Machine-learning estimates for known or invented materials.

ML-DFT (LDA) run on Ti3MoC4 (R-3m), (12-38) surface finished: workfunction = 4.2 eV
ML-r2SCAN with hybrid band edges run on a-AlTaO₄ on Ge (remark: a learned potential made the glass; this method failed a lab check) finished: conduction-band offset ΔEc (AlTaO₄ relative to Ge) = 2.2 eV